Predictions of a model fitted to DFT for known or invented materials.

We ran ML-r2SCAN meta-GGA on a dilute S impurity in metallic silver (Ag) in Fm-3m and found that its enthalpy of dissolution of the solute from its elemental form is 0.40 eV.
We ran ML-r2SCAN meta-GGA on a dilute Zn impurity in fcc elemental ruthenium and found that its enthalpy of dissolution of the solute from its elemental form is 0.24 eV.
We ran ML-r2SCAN meta-GGA on CuCaBiO4 in P4122 and found that its r2SCAN electronic dielectric constant is 7.02.
When Rh2Ni2Cu in P-3m1 is calculated with ML-r2SCAN, from the Fermi surface, the directionally averaged Drude plasma energy is 5.76 eV.
We ran ML-r2SCAN+rVV10 on Pd(001) bonded to PtSi(210) (remark: this method failed a lab check) and found that its ideal work of separation (W_sep) is 3.68 J/m².
We ran ML-PBEsol with spin–orbit coupling on Ba8LaCdRh3 in P2/m and found that its ρ(300 K) is 119 micro-ohm cm.
We ran ML-r2SCAN meta-GGA on the (110) surface plane of CaFe in Pm-3m and found that its surface energy γ is 0.58 J/m².
When the (001) surface of Ba5Bi2Sb in Pbam is calculated with ML-r2SCAN+rVV10, the surface energy γ is 0.52 J/m².